{"compound": "MgOSe", "space_group": "P2_12_12", "method": "ML-r2SCAN+rVV10", "estimated minimum direct band gap [eV]": 1.35}
{"compound": "Ba2Co2O5", "space_group": "Pnma", "method": "ML-r2SCAN+U", "estimated minimum direct band gap [eV]": 1.53}
{"compound": "K3NbO3Te", "space_group": "P2_1/m", "method": "ML-r2SCAN", "estimated minimum direct band gap [eV]": 3.31}
{"compound": "ScGaHfO5", "space_group": "I4/mmm", "method": "ML-HSE06", "estimated minimum direct band gap [eV]": 5.08}
{"compound": "ZnInNS", "space_group": "R3m", "method": "ML-r2SCAN+rVV10", "estimated minimum direct band gap [eV]": 0.81}
{"compound": "CaY6Sn2S14", "space_group": "P3", "method": "ML-HSE06", "estimated minimum direct band gap [eV]": 2.92}
{"compound": "Na2ThBr6", "space_group": "Pnnm", "method": "ML-r2SCAN+rVV10", "estimated minimum direct band gap [eV]": 4.36}
{"compound": "CsHoNbAsO7", "space_group": "P4_2/nnm", "method": "ML-r2SCAN0", "remark": "4f levels left out", "estimated minimum direct band gap [eV]": 5.18}
{"compound": "Hf2MgCuW2O12", "space_group": "C2", "method": "ML-r2SCAN+U", "estimated minimum direct band gap [eV]": 2.18}
{"compound": "C15H16TiO2", "space_group": "P2", "method": "ML-HSE06", "estimated minimum direct band gap [eV]": 3.70}
{"compound": "Tl2InAsH6", "space_group": "P2_1/c", "method": "ML-r2SCAN+U+rVV10", "estimated minimum direct band gap [eV]": 1.85}
{"compound": "NaLiZnSiTe4", "space_group": "C2/c", "method": "ML-HSE06", "estimated minimum direct band gap [eV]": 1.91}
{"compound": "C12H16Br2CuN2O3", "space_group": "P-1", "method": "ML-HSE06", "estimated minimum direct band gap [eV]": 3.34}
{"compound": "Sr4PtAs2", "space_group": "I-42d", "method": "ML-HSE06", "estimated minimum direct band gap [eV]": 1.56}
{"compound": "CsRbSiTe2S", "space_group": "C2/m", "method": "ML-r2SCAN+rVV10", "estimated minimum direct band gap [eV]": 2.19}
{"compound": "Al8In3GaTe24Rh4", "space_group": "P-1", "method": "ML-r2SCAN+rVV10", "estimated minimum direct band gap [eV]": 0.90}